Estimated by a model fitted to DFT

{"compound": "boron nitride", "space_group": "F-43m, #216", "system": "Al–Ni complex (Al_B–Niᵢ)", "method": "ML-estimated hybrid DFT (HSE06)", "remark": "shallow levels aren't counted", "charge-state transition level (+1/0) referenced to the VBM [eV]": 3.04}
{"compound": "ferroelectric orthorhombic hafnium(IV) oxide", "system": "P–Zr complex (P_O–Zr_Hf)", "method": "surrogate hybrid DFT (HSE06)", "remark": "shallow levels aren't counted", "charge-state transition level (+7/+5) referenced to the VBM [eV]": 1.34}